Estimated by a model fitted to DFT

hexagonal Zn (0001)/tetragonal TiAlN₂ (001) [rock salt (100)] interface by ML-estimated r2SCAN+rVV10 → work of separation 1.58 J/m²
trigonal Sc₂C (0001)/hexagonal ZnO (0001)A interface by ML-estimated r2SCAN+rVV10 (remark: this method failed a lab check: work of separation) → work of separation 5.5 J/m²
hexagonal GaN (101̄0)/cubic InAs (100) interface by ML-estimated r2SCAN+rVV10 → work of separation 1.04 J/m²
TiSi2-type RuAl₂ (001)/α-BaCu₂S₂ (001) interface by ML-estimated r2SCAN+rVV10 → work of separation 2.24 J/m²